Ca5La8Ag4Pt3 [Pmmm] | ML-r²SCAN+rVV10 | formation energy with spin-orbit coupling: -0.48 eV/atom